Surrogate-model predictions

- Pmmn CuTe(001) on R-3m NaHoS2(10-14): estimated r2SCAN+rVV10 (remark: this method failed a lab check: work of separation) work of separation 0.25 J/m²
- AuSn$_4$(110) [Ccce] on a BaNb$_4$O$_6$(001) [P4/mmm] substrate: estimated r2SCAN+rVV10 work of separation 0.76 J/m²
- ZrPtGe(001) [Pnma] on a PtAl(111) [P2$_1$3] substrate: estimated r2SCAN+rVV10 work of separation 3.77 J/m²
- P63/mmc LaSeF(0001) on P63/mmc MnTe(0001): estimated r2SCAN+rVV10 work of separation 1.03 J/m²
- YSi$_2$(103) [I4$_1$/amd] on a ScGe$_2$(001) [Cmcm] substrate: estimated r2SCAN+rVV10 work of separation 1.64 J/m²
- Sc$_3$InN(110) [Pm$\bar{3}$m] on a Ti$_2$AlN(0001) [P6$_3$/mmc] substrate: estimated r2SCAN+rVV10 work of separation 2.32 J/m²
- Ti$_2$AlN(0001) [P6$_3$/mmc] on a LaZn(111) [Pm$\bar{3}$m] substrate: estimated r2SCAN+rVV10 work of separation 3.03 J/m²
- YB$_6$(110) [Pm$\bar{3}$m] on a Ga$_2$O$_3$(100) [C2/m] substrate: estimated r2SCAN+rVV10 (remark: this method failed a lab check: work of separation) work of separation 1.36 J/m²
- Tb(0001) [P6$_3$/mmc] on a WN(0001) [P$\bar{6}$m2] substrate: estimated r2SCAN+rVV10 work of separation 5.21 J/m²
- Ta$_3$B$_2$(111) [P4/mbm] on a CoSn$_2$(110) [I4/mcm] substrate: estimated r2SCAN+rVV10 work of separation 3.49 J/m²
- Hf$_3$Ge(110) [P4$_2$/n] on an YRh$_2$(110) [Fd$\bar{3}$m] substrate: estimated r2SCAN+rVV10 work of separation 5.07 J/m²
- CuBr(110) [F$\bar{4}$3m] on a Si$_3$Ge(112) [P$\bar{4}$m2] [diamond structure (110)] substrate: estimated r2SCAN+rVV10 work of separation 1.21 J/m²
- Ta$_5$Si$_3$(211) [I4/mcm] on an YOF(01$\bar{1}$2) [R$\bar{3}$m] substrate: estimated r2SCAN+rVV10 (remark: this method failed a lab check: work of separation) work of separation 1.49 J/m²
- YSi(001) [Cmcm] on a RbO(011) [Immm] substrate: estimated r2SCAN+rVV10 (remark: this method failed a lab check: work of separation) work of separation 0.7 J/m²
- ScSb(100) [Fm$\bar{3}$m] on a CuAlO$_2$(01$\bar{1}$2) [R$\bar{3}$m] substrate: estimated r2SCAN+rVV10 (remark: this method failed a lab check: work of separation) work of separation 0.77 J/m²
- Pnma AlO2H(100) on P42/ncm AuBr(001): estimated r2SCAN+rVV10 work of separation 0.23 J/m²